# Output of a DFT surrogate (not calculations)

Calculations on Ca4MnSe5 (I-4) with ML-r2SCAN+rVV10 yield a ΔHf of -1.74 eV per atom. With ML-r²SCAN, we obtain for the ruthenium–strontium anti-site defect pair in SrRu2 (Fd-3m) (charge: 0) an energy cost of swapping two nearby atoms of 3.02 eV. Calculations on monoclinic MoTe2(001) on tetragonal AgAlS2(101) with ML-r2SCAN+rVV10 (remark: this method failed a lab check) yield a work of separation W_sep of 0.29 J/m^2. With ML-r2SCAN+rVV10, we obtain for amorphous 84.4SnO2–11Ga2O3–4.6In2O3 (mol%) (remark: a learned potential made the glass) an elastic modulus (E) of 129 GPa. Calculations on a film of Hf(0001) on ZnGa2O4(001) with ML-r2SCAN+rVV10 with HSE06 band edges yield an n-type Schottky barrier of 0.23 eV. Calculations on Ta4PSe4 (Pbam) with ML-r2SCAN+rVV10 yield a ΔHf of -0.93 eV per atom. Calculations on P in Ir at 650 K with ML-r²SCAN yield a grain boundary segregation free energy of -1.78 eV. With ML-r2SCAN+rVV10 with HSE06 band edges, we obtain for monoclinic Bi2Se3O10(100) on top of tetragonal ZnP2(001) a valence-band edge of Bi2Se3O10 above that of ZnP2 of -2.69 eV. Calculations on amorphous 77.6Al2O3–9.3La2O3–13.1CaO (mol%) with ML-r2SCAN+rVV10 (remark: a learned potential made the glass) yield a ρ of 3.54 g/cm³. With ML-r²SCAN, we obtain for PuAg2 (P6/mmm) an estimated band-gap energy of 0.00 eV. Calculations on amorphous 71.8GeO2–21.8Sc2O3–3.2La2O3–3.2Ta2O5 (mol%) with ML-r²SCAN (remark: a learned potential made the glass) yield an energy of formation of -2.69 eV per atom. Calculations on Mg2MnVFeO7 (P2_1) with ML-HSE yield an electronic part of the relative permittivity (εel) of 4.57. With ML-r2SCAN with HSE06 band edges, we obtain for Ni2Si on a 6H-SiC(000-1) substrate (remark: this method failed a lab check) an n-type Schottky barrier of 1.04 eV. With ML-r²SCAN, we obtain for V(O)^{0} in GaPO4 (P2/c) (O-rich) a ΔEf of 4.06 eV. Calculations on LaMoBe4 (P6_3/mmc) with ML-r²SCAN yield an estimated band-gap energy of 0.00 eV. With ML-GGA-PBEsol, we obtain for Zn5Cu3Ni2Sn2Ge3 (P4/nmm) a bulk modulus B of 105 GPa. Calculations on LaF3 (P6_3/m) with ML-HSE yield an electronic part of the relative permittivity (εel) of 2.45. Calculations on Ge2ZrSnO8 (P2) with ML-r²SCAN yield a bulk modulus B of 213 GPa. With ML-r2SCAN+rVV10, we obtain for a (102) slab of TiNi2Cu (P4/mmm) a workfunction of 4.72 eV. With ML-HSE, we obtain for CeBr2Se2 (C2/m) an estimated band-gap energy of 1.44 eV. With ML-r²SCAN, we obtain for a (110) slab of Zr2Ru6C (Fm-3m) a ΔE_F* (r2SCAN) of -1.84 eV. Calculations on SrSbS2F (P-1) with ML-r2SCAN+rVV10 yield a bulk modulus B of 32.9 GPa. Calculations on a (001) slab of Tl2MgSiSe4 (C2/c) with ML-r2SCAN+rVV10 yield an E_vac − E_VBM of 5.28 eV. With ML-HSE, we obtain for Fe7CoIr24 (I4/mmm) an estimated band-gap energy of 0.00 eV.